Formula, Space group, Method, Fraction of incident sunlight absorbed by an opaque specimen [%]
CaTe2YS4, "P2/m, no. 10", ML-r²SCAN, 57.0
Y5Sb4S, "I4/m, no. 87", ML-r2SCAN+rVV10, 62.9
Ca2Rh2In, "Cmmm, no. 65", ML-r²SCAN, 44.0
Y5Lu5Au12, "R3m, no. 160", ML-r²SCAN, 37.9
CaAl2Si2, "P63/mmc, no. 194", ML-r²SCAN, 57.7
ZrNi3Zn, "I4mm, no. 107", ML-r²SCAN, 37.6
Bi9I2, "P21/m, no. 11", ML-r2SCAN+rVV10, 46.8
Ba3Pt4Sr4, Immm, ML-r²SCAN, 53.0
Hf20Ni3Te2P3Pd2, P4/mcc, ML-r²SCAN, 43.9
Al5Mn4Ir, P4/mmm, ML-r²SCAN, 42.8
Ca2YMg11Ni2, "P4/mbm, no. 127", ML-r²SCAN, 26.6
BaPdCu2Ga4, "R-3m, no. 166", ML-r²SCAN, 38.5
Zr3ScCr10B8, "P3m1, no. 156", ML-r²SCAN, 42.7
YRh2Si2, "P4/nmm, no. 129", ML-r²SCAN, 41.1
Cu4IrGa, "C2/m, no. 12", ML-r²SCAN, 35.3
Y6Ir2Sb3Se, "C2/m, no. 12", ML-r2SCAN+rVV10, 59.1
SmPtSi, "I41md, no. 109", ML-r²SCAN, 43.3
NbNiBa2, P63/mmc, ML-r²SCAN, 48.1
Ag5Si3, "C2/c, no. 15", ML-r²SCAN, 32.0
LaZr5, "P-6m2, no. 187", ML-r²SCAN, 34.3
LaPt2Au10, "Fmmm, no. 69", ML-r²SCAN, 38.3
AlZnBi6Pd6, "Cmmm, no. 65", ML-r²SCAN, 34.1
TiPdSi2, "P4mm, no. 99", ML-r²SCAN, 42.4
La6Ni2Au, Immm, ML-r²SCAN, 35.8